Properties predicted by machine learning for known or invented materials (not calculations)

formula  space group  theory  remark  result
Ca$_{12}$IrPb$_{4}$  #229  ML-DFT-r2SCAN  -  shear modulus 22.3 GPa
amorphous La0.6Lu0.4O0.91N0.39 on 4H-SiC  -  ML-r2SCAN with hybrid band edges  a learned potential made the glass; this method failed a lab check  electron barrier -0.30 eV